Machine-learning estimates, not calculations

{"formula": "diamond-cubic Si", "case": "diffusion of silicon-site gold via silicon vacancies, q=0", "xc": "estimated DFT-HSE06", "migration barrier [eV]": 1.31}
{"formula": "diamond (C)", "case": "substitutional silver dopant paired with a substitutional rhenium dopant", "xc": "ML-predicted DFT-HSE06", "remark": "shallow levels aren't counted", "transition level above valence band (0/-1) [eV]": 3.35}
{"formula": "cubic BAs", "case": "scandium substitutional on boron paired with interstitial nitrogen", "xc": "surrogate DFT-HSE06", "binding energy (positive if they attract) (Sc_B(0) + N_i(+1) → Sc_B–N_i(+1)) [eV]": 0.58}
{"formula": "beta-Si3N4", "sg": "P63/m", "case": "Be on Si's site next to Sn on Si's site", "xc": "estimated DFT-HSE06", "binding energy (positive if they attract) (Be_Si(-1) + Sn_Si(0) → Be_Si–Sn_Si(-1)) [eV]": 0.21}